# Output of a DFT surrogate for possibly hypothetical materials

With ML-r2SCAN+rVV10, we obtain for Pt(111) on top of Sn-ended Zr₂SnC(0001) (211 MAX structure) (remark: this method failed a lab check) a metal–substrate work of adhesion Wa (not exceeding 2σ_metal) of 3.75 J m-2. With ML-r2SCAN+rVV10, we obtain for Tl(0001) on La-ended La2SiO5(010) (X1 oxyorthosilicate structure) (remark: this method failed a lab check) a metal–substrate work of adhesion Wa (not exceeding 2σ_metal) of 0.53 J m-2.